Estimated by a model fitted to DFT

Calculations on PbSe (111) [Fm-3m] with a Ta2Si (112) [I4/mcm] overlayer with surrogate r2SCAN+rVV10 (remark: this method failed a lab check: work of separation) yield a work of separation of 2.03 J/m².
With surrogate r2SCAN+rVV10, we obtain for ZrO2 (210) (polar orthorhombic hafnia structure) covered by Pd (001) (remark: this method failed a lab check: a work of adhesion's change between two substrates) a work of separation of 1.41 J/m².
With surrogate r2SCAN+rVV10, we obtain for Ag3PO4 (100) [P-43n] with a Li3NbO4 (100) [I-43m] overlayer a work of separation of 0.84 J/m².
With surrogate r2SCAN+rVV10, we obtain for MoO2 (100) [P4_2/mnm] with a Pa (110) [I4/mmm] overlayer a work of separation of 3.9 J/m².
With surrogate r2SCAN+rVV10, we obtain for Cr2AlC (0001) [P6_3/mmc] with a WSi2 (110) [I4/mmm] overlayer a work of separation of 5.27 J/m².
Calculations on TmTl (100) [Pm-3m] with a Sn (100) [I4_1/amd] overlayer with surrogate r2SCAN+rVV10 yield a work of separation of 2.27 J/m².
Calculations on SnO2 (100) [P4_2/mnm] with a RbH (100) [Fm-3m] overlayer with surrogate r2SCAN+rVV10 yield a work of separation of 0.55 J/m².
Calculations on Mg2Sn (111) [Fm-3m] with a NaBr (100) [Fm-3m] overlayer with surrogate r2SCAN+rVV10 yield a work of separation of 0.42 J/m².
Calculations on Pm-3m LuMg(111) on P63/mmc CaIn2P2(0001) with surrogate r2SCAN+rVV10 (remark: this method failed a lab check: work of separation) yield a work of separation of 2.7 J/m².
With surrogate r2SCAN+rVV10, we obtain for K2MgH4 (001) [I4/mmm] with a Cu2ZnSnSe4 (001) [I-4] overlayer a work of separation of 0.88 J/m².
With surrogate r2SCAN+rVV10, we obtain for BN (0001) (layered boron nitride structure) covered by Pb (001) (remark: this method failed its lab check) a work of separation of 0.3 J/m².
With surrogate r2SCAN+rVV10, we obtain for AgI (100) [F-43m] with a ZrRu (100) [Pm-3m] overlayer (remark: this method failed a lab check: work of separation) a work of separation of 1.95 J/m².
With surrogate r2SCAN+rVV10, we obtain for MnIr (110) [P4/mmm] with a PrMg (110) [Pm-3m] overlayer a work of separation of 3.12 J/m².
Calculations on MgTiO3 (01-12) [R-3] with a SnNb2O6 (100) [C2/c] overlayer with surrogate r2SCAN+rVV10 yield a work of separation of 0.67 J/m².
With surrogate r2SCAN+rVV10, we obtain for P-31c Ti3O(10-10) on Im-3m Li(100) a work of separation of 1.9 J/m².
Calculations on LaSe (100) [Fm-3m] with a NbGa3 (001) [I4/mmm] overlayer with surrogate r2SCAN+rVV10 yield a work of separation of 1.58 J/m².
Calculations on P-3m1 Sc2C(0001) on Cmc21 Ge2ON2(100) with surrogate r2SCAN+rVV10 (remark: this method failed a lab check: work of separation) yield a work of separation of 4.53 J/m².
With surrogate r2SCAN+rVV10, we obtain for InGaP2 (100) [P-4m2] [zincblende (110)] with a WB (112) [I4_1/amd] overlayer (remark: this method failed a lab check: work of separation) a work of separation of 1.74 J/m².
With surrogate r2SCAN+rVV10, we obtain for MoS2 (0001) [P6_3/mmc] with a Ru (10-10) [P6_3/mmc] overlayer (remark: this method failed a lab check: work of separation) a work of separation of 1.75 J/m².
With surrogate r2SCAN+rVV10, we obtain for Pm-3m VIr3(100) on I4/mmm Ba3In2O6(001) (remark: this method failed a lab check: work of separation) a work of separation of 1.82 J/m².
Calculations on Co (0001) [P6_3/mmc] with a TaGe2 (0001) [P6_222] overlayer with surrogate r2SCAN+rVV10 yield a work of separation of 3.82 J/m².
Calculations on Fm-3m ZrN(100) on Pm-3n V3Ge(110) with surrogate r2SCAN+rVV10 yield a work of separation of 3.87 J/m².
With surrogate r2SCAN+rVV10, we obtain for P21/c Co2Al9(001) on Pm-3m NbO(100) a work of separation of 3.55 J/m².
Calculations on LaBr3 (10-10) [P6_3/m] with a Hf5Si3 (0001) [P6_3/mcm] overlayer with surrogate r2SCAN+rVV10 (remark: this method failed a lab check: work of separation) yield a work of separation of 1 J/m².